Machine-learning estimates, not calculations

Q: What does ML-estimated r2SCAN+rVV10 give for Fm-3m Au(111) on Fm-3m BaTe(100) (remark: this method failed a lab check: work of separation)?
A: The ideal work of separation (W$_{sep}$) is 0.92 J/m2.

Task: estimate the ML-estimated r2SCAN+rVV10 result for V$_3$Si(111) [Pm$\bar{3}$n] grown on Ru(0001) [P6$_3$/mmc].
Answer: ideal work of separation (W$_{sep}$) 5.06 J/m2

Task: estimate the ML-estimated r2SCAN+rVV10 result for CuScO$_2$(11$\bar{2}$0) [P6$_3$/mmc] grown on ZrSe$_3$(001) [P2$_1$/m].
Answer: ideal work of separation (W$_{sep}$) 0.49 J/m2

Task: estimate the ML-estimated r2SCAN+rVV10 result for SeO$_2$(100) [P4$_2$/mbc] grown on RuGa$_2$(010) [Fddd].
Answer: ideal work of separation (W$_{sep}$) 0.83 J/m2

Q: What does ML-estimated r2SCAN+rVV10 give for CrO$_2$(110) [P4$_2$/mnm] grown on Cu$_2$CdSiTe$_4$(001) [I$\bar{4}$2m] (remark: this method failed a lab check: work of separation)?
A: The ideal work of separation (W$_{sep}$) is 0.95 J/m2.

Q: What does ML-estimated r2SCAN+rVV10 give for ThTe(110) [Pm$\bar{3}$m] grown on ZrTe$_2$(0001) [P$\bar{3}$m1]?
A: The ideal work of separation (W$_{sep}$) is 1.02 J/m2.

Task: estimate the ML-estimated r2SCAN+rVV10 result for P63mc GaN(10-10) on R-3m NaRhO2(0001).
Answer: ideal work of separation (W$_{sep}$) 1.17 J/m2

Q: What does ML-estimated r2SCAN+rVV10 give for K$_2$PtS$_2$(011) [Immm] grown on Bi$_2$O$_2$Se(101) [I4/mmm]?
A: The ideal work of separation (W$_{sep}$) is 0.53 J/m2.